ML-r2SCAN+rVV10 gives amorphous Sn83Ni17 oxide (remark: a learned potential made the glass) a mass density of 6.5 g/cm3.
ML-r2SCAN+rVV10 predicts that amorphous In0.55Mg0.26Hf0.19Ox (remark: a learned potential made the glass) has a mass density of 6.7 g/cm3.
ML-r2SCAN+rVV10 gives amorphous gallium-tellurium-selenium (30 at.% Ga, 40 at.% Te and 30 at.% Se) (remark: a learned potential made the glass) a mass density of 5.1 g/cm3.
ML-r2SCAN+rVV10 predicts that amorphous Ta-Si-O-N (cation ratio Ta:Si = 70:30, N/(N+O) = 0.11) (remark: a learned potential made the glass) has a mass density of 6.3 g/cm3.
ML-r2SCAN+rVV10 predicts that amorphous ZnMgOx (Zn:Mg = 54:46) (remark: a learned potential made the glass) has a mass density of 4.3 g/cm3.
ML-r2SCAN+rVV10 predicts that amorphous B-Si-O-N (cation ratio B:Si = 86:14, N/(N+O) = 0.5) (remark: a learned potential made the glass) has a mass density of 2.1 g/cm3.
ML-r2SCAN+rVV10 predicts that amorphous In0.6Sn0.37Mg0.03Ox (remark: a learned potential made the glass) has a mass density of 6.7 g/cm3.
ML-r2SCAN+rVV10 gives amorphous B62Mo38 oxide (remark: a learned potential made the glass) a mass density of 3.3 g/cm3.
ML-r2SCAN+rVV10 predicts that amorphous Ga51Zn49 oxide (remark: a learned potential made the glass) has a mass density of 5.3 g/cm3.
ML-r2SCAN+rVV10 gives amorphous SiCaPOx (Si:Ca:P = 79:13:8) (remark: a learned potential made the glass) a mass density of 2.4 g/cm3.
ML-r2SCAN+rVV10 predicts that amorphous Pb0.74Hf0.26Ox (remark: a learned potential made the glass) has a mass density of 8.5 g/cm3.
ML-r2SCAN+rVV10 gives amorphous Zn–Si–Se (32 at.% Zn, 10 at.% Si and 58 at.% Se) (remark: a learned potential made the glass) a mass density of 4.4 g/cm3.
ML-r2SCAN+rVV10 predicts that amorphous TiCaOx (Ti:Ca = 87:13) (remark: a learned potential made the glass) has a mass density of 3.8 g/cm3.
ML-r2SCAN+rVV10 predicts that amorphous As–Sb–Te (13 at.% As, 8 at.% Sb and 79 at.% Te) (remark: a learned potential made the glass) has a mass density of 5.7 g/cm3.
ML-r2SCAN+rVV10 gives amorphous TeBiGaOx (Te:Bi:Ga = 78:17:5) (remark: a learned potential made the glass) a mass density of 6.1 g/cm3.
ML-r2SCAN+rVV10 gives amorphous Zr0.38Nb0.32Al0.15Si0.15Ox (remark: a learned potential made the glass) a mass density of 4.4 g/cm3.